Rough figures, taken from calculations and perturbed at random

Calculations on Zr at a Hf site paired with a V_O vacancy in HfO2 (Pca21) with approximate HSE06 yield a binding energy, neutral complex from neutral partners of -0.11 eV.